Estimates from a network trained on simulations for real and hypothetical materials (not first-principles results)

GaN(0001) with a Pt2Ge overlayer; ML-r2SCAN with HSE06 band edges (remark: this method failed a lab check); electron barrier 1.35 eV
AlGaAs2(110) with a Zr5Si3 overlayer; ML-r2SCAN with HSE06 band edges (remark: this method failed a lab check); electron barrier 0.72 eV
InAs(001) with an Au2Ga overlayer; ML-r2SCAN with HSE06 band edges (remark: this method failed a lab check); electron barrier -0.29 eV
Si(001) with a TaMoN overlayer; ML-r2SCAN with HSE06 band edges (remark: this method failed a lab check); electron barrier 0.53 eV
TaPd3 on InP(110); ML-r2SCAN with HSE06 band edges (remark: this method failed a lab check); electron barrier 0.35 eV
InGaAs2(110) with a VRh overlayer; ML-r2SCAN with HSE06 band edges (remark: this method failed a lab check); electron barrier -0.06 eV
YNi3 on In2AsP(110); ML-r2SCAN with HSE06 band edges (remark: this method failed a lab check); electron barrier -0.22 eV
Pt2Ge on Si(110); ML-r2SCAN with HSE06 band edges (remark: this method failed a lab check); electron barrier 0.69 eV
InGaP2(001) with a Mo2N overlayer; ML-r2SCAN with HSE06 band edges (remark: this method failed a lab check); electron barrier 0.82 eV
Au5Sn on AlGaAs2(001); ML-r2SCAN with HSE06 band edges (remark: this method failed a lab check); electron barrier 1.09 eV
InAs(001) with a Mo2B overlayer; ML-r2SCAN with HSE06 band edges (remark: this method failed a lab check); electron barrier -0.36 eV
Ti5Si3 on F-terminated diamond(111); ML-r2SCAN with HSE06 band edges (remark: this method failed a lab check); electron barrier 0.52 eV
Cd2SeTe(001) with a ScAs overlayer; ML-r2SCAN with HSE06 band edges (remark: this method failed a lab check); electron barrier 0.07 eV
F-terminated diamond(001) with a Ti5Sn3 overlayer; ML-r2SCAN with HSE06 band edges (remark: this method failed a lab check); electron barrier 0.69 eV
CdZnTe2(110) with a HfCo2 overlayer; ML-r2SCAN with HSE06 band edges (remark: this method failed a lab check); electron barrier 0.40 eV
In2AsP(001) with a RhTe overlayer; ML-r2SCAN with HSE06 band edges (remark: this method failed a lab check); electron barrier 0.02 eV
3C-SiC(110) with a W5Si3 overlayer; ML-r2SCAN with HSE06 band edges (remark: this method failed a lab check); electron barrier 0.54 eV
CdS(0001) with a HfPt3 overlayer; ML-r2SCAN with HSE06 band edges (remark: this method failed a lab check); electron barrier 0.05 eV
ZnTe(001) with a Hf5Si3 overlayer; ML-r2SCAN with HSE06 band edges (remark: this method failed a lab check); electron barrier 1.24 eV
GaP(001) with a Zr2Ga overlayer; ML-r2SCAN with HSE06 band edges (remark: this method failed a lab check); electron barrier 1.03 eV
Ge(110) with an Er5Si3 overlayer; ML-r2SCAN with HSE06 band edges (remark: this method failed a lab check; 4f levels left out); electron barrier 0.50 eV
β-Ga2O3(001) with a ZrCr2 overlayer; ML-r2SCAN with HSE06 band edges (remark: this method failed a lab check); electron barrier 0.08 eV
3C-SiC(110) with a TiPt8 overlayer; ML-r2SCAN with HSE06 band edges (remark: this method failed a lab check); electron barrier 0.65 eV
Cd2SeTe(110) with an YCu5 overlayer; ML-r2SCAN with HSE06 band edges (remark: this method failed a lab check); electron barrier -0.30 eV
β-Ga2O3(010) with a ScB2 overlayer; ML-r2SCAN with HSE06 band edges (remark: this method failed a lab check); electron barrier 0.22 eV
diamond(001) with a ScNi2 overlayer; ML-r2SCAN with HSE06 band edges (remark: this method failed a lab check); electron barrier 4.03 eV
c-BN(001) with a PdGe overlayer; ML-r2SCAN with HSE06 band edges (remark: this method failed a lab check); electron barrier 3.26 eV
Y3Au2 on Ge(111); ML-r2SCAN with HSE06 band edges (remark: this method failed a lab check); electron barrier 0.38 eV
6H-SiC(000-1) with a Hf2Cu overlayer; ML-r2SCAN with HSE06 band edges (remark: this method failed a lab check); electron barrier 0.76 eV
AlP(001) with a ZrNi overlayer; ML-r2SCAN with HSE06 band edges (remark: this method failed a lab check); electron barrier 0.51 eV
ZnS(110) with an YSn3 overlayer; ML-r2SCAN with HSE06 band edges (remark: this method failed a lab check); electron barrier 1.22 eV
Si(111) with a FeSn overlayer; ML-r2SCAN with HSE06 band edges (remark: this method failed a lab check); electron barrier 0.44 eV